# Predictions of a model fitted to DFT for materials that may not exist (not calculations)

* ML Sb$_{2}$Te$_{3}$ supported on Os(10-10): ML-r2SCAN+rVV10 unrelaxed work of adhesion 3.4 J/m²
* monolayer TiS3 on Fe(110): ML-r2SCAN+rVV10 unrelaxed work of adhesion 3.7 J/m²
* monolayer GaSe on Pd(111): ML-r2SCAN+rVV10 unrelaxed work of adhesion 1.1 J/m²
* ML SnS supported on Zn(0001): ML-r2SCAN+rVV10 unrelaxed work of adhesion 0.5 J/m²
* ML ZrS$_{3}$ supported on Os(0001): ML-r2SCAN+rVV10 unrelaxed work of adhesion 2.8 J/m²
* ML HfS$_{2}$ supported on Mo(111): ML-r2SCAN+rVV10 unrelaxed work of adhesion 2.2 J/m²
* ML PbI$_{2}$ supported on TaC(100): ML-r2SCAN+rVV10 unrelaxed work of adhesion 0.4 J/m²
* ML ZrS$_{2}$ supported on Re(10-10): ML-r2SCAN+rVV10 unrelaxed work of adhesion 2.7 J/m²
* ML InSe supported on Cr(100): ML-r2SCAN+rVV10 unrelaxed work of adhesion 5.0 J/m²
* monolayer InSe on Re(10-10): ML-r2SCAN+rVV10 unrelaxed work of adhesion 4.0 J/m²
* ML WSSe (Se side down) supported on Tl(10-10): ML-r2SCAN+rVV10 unrelaxed work of adhesion 0.4 J/m²
* ML phosphorene supported on ZrTe$_{2}$: ML-r2SCAN+rVV10 unrelaxed work of adhesion 0.3 J/m²
* ML PbI$_{2}$ supported on Pt$_{3}$Sn(111): ML-r2SCAN+rVV10 unrelaxed work of adhesion 0.3 J/m²
* ML arsenene supported on Ti(10-11): ML-r2SCAN+rVV10 unrelaxed work of adhesion 5.3 J/m²
* ML PtSe$_{2}$ supported on Al(111): ML-r2SCAN+rVV10 unrelaxed work of adhesion 0.7 J/m²
* ML MoSe$_{2}$ supported on Cd(10-10): ML-r2SCAN+rVV10 unrelaxed work of adhesion 0.4 J/m²
* ML HfS$_{2}$ supported on IrO$_{2}$(110): ML-r2SCAN+rVV10 unrelaxed work of adhesion 0.3 J/m²
* ML Bi$_{2}$Se$_{3}$ supported on Cu(110): ML-r2SCAN+rVV10 unrelaxed work of adhesion 1.6 J/m²
* ML MoSSe (Se side down) supported on HfSiS: ML-r2SCAN+rVV10 unrelaxed work of adhesion 0.3 J/m²
* ML PtTe$_{2}$ supported on TiSe$_{2}$: ML-r2SCAN+rVV10 unrelaxed work of adhesion 0.3 J/m²
* ML Bi$_{2}$Te$_{3}$ supported on Cd(10-10): ML-r2SCAN+rVV10 unrelaxed work of adhesion 0.4 J/m²
* ML phosphorene supported on VS$_{2}$: ML-r2SCAN+rVV10 unrelaxed work of adhesion 0.3 J/m²
* ML GaTe supported on AuAl$_{2}$(111): ML-r2SCAN+rVV10 unrelaxed work of adhesion 0.4 J/m²
* monolayer phosphorene on VN(100): ML-r2SCAN+rVV10 unrelaxed work of adhesion 0.8 J/m²